# Properties predicted by machine learning for possibly hypothetical materials

Within ML-DFT-r2SCAN, the AlN (10-10)–Ti2Ga interface is found to have an areal energy density of the interface of 1.8 J m⁻².
Within an ML model of a dielectric-dependent hybrid + spin-orbit coupling, the NaSbO3–Ca0.5Pb0.5SnO3 heterointerface (substrate: NaNbO3(001)) (remark: this method failed a lab check) is found to have a valence-band edge of the first layer above that of the second layer of -1.7 eV.
GdTlP2Se6 (P21) was studied in ML-r2SCAN+rVV10, where its conduction-band effective mass equals 2.3 mₑ.
The (100) facet of CdPbF4 (Cmc21) (from the bulk band edges) was studied in ML-DFT-r2SCAN, where its ionization potential (IP) equals 7.2 eV.
the largely disordered HfNi/a-HfO2 interface was studied in ML-DFT-r2SCAN (remark: a learned potential made the glass), where its W_sep (unrelaxed) equals 4.1 J m⁻².
Within ML-HSE06 + spin-orbit coupling, In0.125Ga0.875As/Si0.46875Ge0.53125 on GaAs(001) (remark: this method failed a lab check) is found to have a valence-band edge of the first layer above that of the second layer of -0.2 eV.
monolayer phosphorene on MoSi2(110) was studied in ML-r2SCAN+rVV10, where its W_ad (unrelaxed) equals 1.7 J m⁻².
Within ML-DFT-r2SCAN, Sc6Ni7Al16 (Fm-3m) (remark: without LO-TO splitting) is found to have a top zone-centre optical mode of 393 cm-1.